Surrogate-model predictions

ML-estimated r2SCAN+rVV10 run on PtGe₂ (101) [Pnnm]/ScNiBi (110) [F4̄3m] (remark: this method failed a lab check: work of separation) finished: work of separation = 1.93 J/m²
ML-estimated r2SCAN+rVV10 run on V₂AlC (0001) [P6₃/mmc]/PdGa (100) [P2₁3] finished: work of separation = 3.8 J/m²
ML-estimated r2SCAN+rVV10 run on NbTe₄ (100) [P4/mcc]/KTbS₂ (0001) [R3̄m] (remark: this method failed a lab check: work of separation) finished: work of separation = 0.31 J/m²
ML-estimated r2SCAN+rVV10 run on ThNi₂ (101̄1) [P6/mmm]/Ag₃Sn (001) [Pmmn] finished: work of separation = 2.12 J/m²
ML-estimated r2SCAN+rVV10 run on TiSe (101̄0) [P6₃/mmc]/MgIn₂S₄ (100) [Fd3̄m] (remark: this method failed a lab check: work of separation) finished: work of separation = 1.19 J/m²
ML-estimated r2SCAN+rVV10 run on Lu (101̄0) [P6₃/mmc]/C (0001) [P6₃/mmc] finished: work of separation = 1.12 J/m²
ML-estimated r2SCAN+rVV10 run on Bi₂SiO₅ (110) [Cmc2₁]/Na₂O (110) [Fm3̄m] finished: work of separation = 1.85 J/m²
ML-estimated r2SCAN+rVV10 run on P63/mmc NiAs(10-11) on Cmcm CaTi2O4(010) finished: work of separation = 2.11 J/m²
ML-estimated r2SCAN+rVV10 run on Cr₃C₂ (001) [Pnma]/Pt₂Si₃ (101̄0) [P6₃/mmc] finished: work of separation = 3.39 J/m²
ML-estimated r2SCAN+rVV10 run on ScPt₃ (100) [Pm3̄m]/Zn (0001) [P6₃/mmc] finished: work of separation = 3.17 J/m²
ML-estimated r2SCAN+rVV10 run on Ge₄As₂Te₇ (0001) [R3̄m]/MgI₂ (0001) [P3̄m1] finished: work of separation = 0.23 J/m²
ML-estimated r2SCAN+rVV10 run on TaIr₃ (100) [Pm3̄m]/ZnS (110) [F4̄3m] (remark: this method failed a lab check: work of separation) finished: work of separation = 2.36 J/m²